| Formula | Method | Remark | Elastic modulus (E) [GPa] |
|---|---|---|---|
| amorphous aluminum magnesium oxide (Mg/(Al+Mg) = 0.39) | ML-r²SCAN+rVV10 | a learned potential made the glass | 137 |
| a-B0.841C0.08N0.08:H (12 at.% H, 2.796 g/cc) | ML-r²SCAN+rVV10 | a learned potential made the glass | 505 |
| a-Sb-Se-Te (36 at.% Se and 20 at.% Te, balance Sb) | ML-r²SCAN+rVV10 | a learned potential made the glass | 20.4 |
| a-Se-Ge-Te-Sn (29 at.% Ge, 21 at.% Te and 9 at.% Sn, balance Se) | ML-r²SCAN+rVV10 | a learned potential made the glass | 21.8 |
| amorphous Mo55Si45 | ML-DFT-r2SCAN | a learned potential made the glass; the modulus is about 15% above a fully relaxed glass's | 204 |
| amorphous aluminum phosphorus boron oxide (P/(Al+P+B) = 0.45, B/(Al+P+B) = 0.07) | ML-r²SCAN+rVV10 | a learned potential made the glass | 71 |
| amorphous niobium lanthanum yttrium oxide (La/(Nb+La+Y) = 0.38, Y/(Nb+La+Y) = 0.15) | ML-r²SCAN+rVV10 | a learned potential made the glass | 82 |
| amorphous tellurium niobium zinc oxide (Nb/(Te+Nb+Zn) = 0.29, Zn/(Te+Nb+Zn) = 0.22) | ML-r²SCAN+rVV10 | a learned potential made the glass | 57 |